(110)-oriented Cr2 Ga3 O12 Y3 surface (#230) by ML-r2SCAN+U+rVV10 → valence band maximum below the vacuum level 5.2 eV